Surrogate-model predictions (not first-principles results).

ML-r2SCAN gives orthorhombic Au9Mg2Zn3 (space group C222, orthorhombic) a C_abs/V of a small sphere in water (400–700 nm) of 18.2 μm²/μm³. ML-r2SCAN gives monoclinic Hf3Nb2Ru6Si2Zn8 (space group Pm, monoclinic) a C_abs/V of a small sphere in water (400–700 nm) of 10.9 μm²/μm³. ML-r2SCAN predicts that Pd3Se2 (space group C2/c) has a C_abs/V of a small sphere in water (400–700 nm) of 22.2 μm²/μm³. ML-r2SCAN gives MgPd3As (space group Cmcm) a C_abs/V of a small sphere in water (400–700 nm) of 20.5 μm²/μm³. ML-r2SCAN predicts that tetragonal AlAuNiPd (space group I-4m2, tetragonal) has a C_abs/V of a small sphere in water (400–700 nm) of 19.7 μm²/μm³. ML-r2SCAN gives tetragonal Au2BaBiGe6Mn3 (space group P4/nmm, tetragonal) a C_abs/V of a small sphere in water (400–700 nm) of 13.7 μm²/μm³. ML-r2SCAN predicts that YSbS (space group P4/nmm) has a C_abs/V of a small sphere in water (400–700 nm) of 21.7 μm²/μm³. ML-r2SCAN gives In7Ga21Fe3Co (space group I4/mmm) a C_abs/V of a small sphere in water (400–700 nm) of 7.89 μm²/μm³.